Compound	Space group	Case	Theory	Result
trigonal Nb2MoSe4S2	No. 156	neutral V_{S}, S-rich regime	ML-r²SCAN	ΔE_f 2.97 eV
triclinic Fe4Sb5Te3	No. 1	-	ML-r²SCAN	K_0 71 GPa